Estimates for ideal, clean interfaces

- trigonal Co2AlSi2(11-20) on tetragonal AgInS2(110): estimated r2SCAN+rVV10 (remark: this method failed a lab check: work of separation) work of separation 1.38 J/m²
- tetragonal Nb5Si3(100) on orthorhombic CsCuO(100): estimated r2SCAN+rVV10 (remark: this method failed a lab check: work of separation) work of separation 1.81 J/m²
- cubic TiW(111) [bcc (111)] on cubic Ir2P(111): estimated r2SCAN+rVV10 work of separation 6.55 J/m²
- Fd-3m LaPt2(100) on Fm-3m Cu(110): estimated r2SCAN+rVV10 work of separation 2.73 J/m²